At the ML-r2SCAN+rVV10 level, amorphous Ti41Bi31Ta19Al9 oxide (remark: a learned potential made the glass) shows a density of 6.49 g/cm³. At the ML-r2SCAN meta-GGA level, iron-tantalum-boron metallic glass (81 at.% Fe, 5 at.% Ta and 14 at.% B) (remark: a learned potential made the glass) shows a density of 8.21 g/cm³. At the ML-r2SCAN+rVV10 level, a-Si₂₄.₂Y₁₄.₁B₂O₃₄N₂₅.₇ (remark: a learned potential made the glass) shows a density of 3.71 g/cm³. At the ML-r2SCAN+rVV10 level, a-W₂₇.₈Zn₃.₁O₃₄.₆N₃₄.₆ (remark: a learned potential made the glass) shows a density of 7.98 g/cm³. At the ML-r2SCAN+rVV10 level, a-Y₂₉.₉Ti₈.₄O₆₁.₇ (remark: a learned potential made the glass) shows a density of 4.94 g/cm³. According to ML-r2SCAN+rVV10, amorphous arsenic-antimony-tellurium-selenium (6 at.% As, 20 at.% Sb, 57 at.% Te and 17 at.% Se) (remark: a learned potential made the glass) has a density of 5.63 g/cm³. According to ML-r2SCAN+rVV10, a-Si₁₉.₂B₁₂.₆P₃.₁O₆₅.₁ (remark: a learned potential made the glass) has a density of 2.11 g/cm³. According to ML-r2SCAN+rVV10, amorphous Ni75Zr25 oxide (remark: a learned potential made the glass) has a density of 5.68 g/cm³. According to ML-r2SCAN+rVV10, amorphous germanium-arsenic-selenium-sulfur (7 at.% Ge, 16 at.% As, 63 at.% Se and 14 at.% S) (remark: a learned potential made the glass) has a density of 3.99 g/cm³. According to ML-r2SCAN+rVV10, amorphous germanium-silicon-tellurium-selenium (8 at.% Ge, 16 at.% Si, 41 at.% Te and 35 at.% Se) (remark: a learned potential made the glass) has a density of 4.43 g/cm³. At the ML-r2SCAN+rVV10 level, amorphous La61Hf20In12Sn7 oxide (remark: a learned potential made the glass) shows a density of 6.93 g/cm³. At the ML-r2SCAN+rVV10 level, amorphous germanium-antimony-tellurium (11 at.% Ge, 30 at.% Sb and 59 at.% Te) (remark: a learned potential made the glass) shows a density of 5.77 g/cm³.